Output of a DFT surrogate for real and hypothetical materials:

## Hf (P63/mmc), dilute Sb solute
ML-r2SCAN meta-GGA results
heat of solution from its element: -0.86 eV

## monolayer Bi₂Se₃/Bi(01-12)
ML-r2SCAN+rVV10 with HSE06 band edges results
remark: this method failed a lab check
electron barrier: -0.75 eV

## amorphous Zn86Mg10Ga2Ag2 oxide
ML-r2SCAN meta-GGA results
remark: a learned potential made the glass
static dielectric constant: 11.8

## glassy Al₀.₃₉Mg₀.₃₄Zr₀.₁₉Hf₀.₀₈O₁.₄₆₅
ML-r2SCAN+rVV10 results
remark: a learned potential made the glass
density: 4.32 g/cm³